Estimates, from a fitted model

# ML-estimated bulk modulus [GPa]; ML-estimated Young's modulus [gigapascals]; ML-estimated melting temperature [K]
AuCo2Lu4O14Sr3 is 149 170 1819
FeNiReRu is 265 329 1792
Fe3P2Se8 is 33.5 46.2 1039
Cu5Sn8 is 73 83 700
Al2Mo2O is 186 240 1848
Cr2H14Te2B4C6O7 is 18.2 27.1 628
Br6Cs2S is 13.5 17.8 811
Nb0.37Mo0.63B2 is 285 489 2792
Ta0.28W0.72B is 344 544 3062
Ca3Ce3O11Tc is 120 139 1963
Ba0.06Ca1.94FeReO6 is 183 175 1702
FeSiS is 138 284 1434
monoclinic MgSb3 (C2/m, no. 12) is 36.8 51 778
YbSmS0.7Se2.3 is 69 77 1681
MnNO6S is 33.2 36.2 665
Imma ScRe2Si2 is 200 282 2330
Fm-3m Ho0.05Y0.95As is 83 131 2738
GaH8N4Rb is 23.5 36.0 647
AgGa4InO8 is 162 146 1743
Cs2SeO3 is 20.9 25.2 950
Mn2.43Fe0.47Ca0.1152Sr0.0048Al1.98Si3O12 is 178 235 1697
Ba0.92Ni4Sb6.33Sn5.67 is 86 115 1076
Mg0.3Cd0.7Te is 39.6 35.9 1232
TlHS is 14.6 16.3 525
Mg0.23Fe1.77SiO4 is 147 145 1589
La2N3 is 104 128 1660
R3c ZnPbO3 is 156 142 1320
C2OV3 is 255 357 2434
Y3TiAl3Se11 is 46.6 63 1303
CaSi2Te6Zn is 31.3 35.4 1018
Au0.55Pd0.45Te2 is 50 61 941
tetragonal Bi2FLaO4 (P4/mmm, no. 123) is 84 99 1456